To the reader: each result here is what a machine-learned model estimates the named functional would give, not a calculation or measurement. Some random noise has been added.

The estimated r2SCAN functional places the dopant segregation energy (positive if the dopant prefers the semiconductor interior to every interface site) for an interstitial H atom at the interface of CaGe (CrB type) on SiGe(001) (remark: an idealized interface) at -1.3 eV.
The estimated r2SCAN number for the work of separation of Pb(001) on rock salt-type TaN(110) with B at a coverage of 1.44 ML between them (remark: not checked against measurements) is 1.0 J/m2.
Estimated HSE06 puts the pair binding energy (neutral charge states, negative if unbound) for the Li interstitial trapped at the O vacancy in HfO2 (P21/c) at 1.2 eV.
The neutral-pair binding energy (positive when the pair is more stable than its separate neutral parts) obtained with estimated HSE06 for a defect pair in MgO with the Mg vacancy next to the In-on-Mg substitution is 4.8 eV.
If you need the relaxed work of separation for the TiN(001)/Al-ended V2AlC(0001) (211 MAX structure) stack with a sheet density of 1.3e15 N atoms per cm² between the layers (remark: this method has passed no lab check, and failed one on pairs that react), estimated r2SCAN+rVV10 gives 2.1 J/m2.
For a system consisting of one Li atom in an interstitial position trapped at a vacancy on the Zr sublattice in zircon, ZrSiO4, the estimated HSE06 binding energy (separated minus paired, all defects neutral) is 6.5 eV.
As for substitutional Sn on the Si site at the interface of Si(110) with an overlayer of Os (remark: an idealized interface), the best-site segregation energy (interface minus semiconductor interior) with estimated r2SCAN comes out at 0.02 eV.
Modelling an interface holding a sheet density of 1.4e15 H atoms per cm² between Cu3Au(111) and MgO(001) (rock salt structure) (remark: this method failed a lab check: a work of adhesion's change between two substrates) with estimated r2SCAN+rVV10, one finds that the relaxed separation work is 0.4 J/m2.
Our estimated r2SCAN estimate of the segregation energy (negative when the best interface site is more stable than a site inside the semiconductor) for the Mo interstitial at the interface of Si(001) with an overlayer of TiRu (remark: an idealized interface) is -2.5 eV.
We report the estimated r2SCAN segregation energy (best interface site versus semiconductor bulk, negative values favour pile-up) for Zn at an interstitial site at the interface between MoN (rock salt) and Si(110) (remark: an idealized interface) as -1.4 eV.
Estimated r2SCAN interfacial dopant segregation energy for a single Fe interstitial at an interface site in the Cu/Si(111) stack (remark: an idealized interface): -2.13 eV.
In this work, the association energy (energy released on pairing, with all species neutral) for Ni substituting for C adjacent to substitutional Sn on the C site in diamond at the estimated HSE06 level is about 1.71 eV.
For Cl substituting for S and one Sb atom in place of a host S atom in adjacent positions in the monolayer WS2 lattice (remark: all defects neutral), the defect-pair binding energy at the estimated HSE06 level of theory is 1.6 eV.
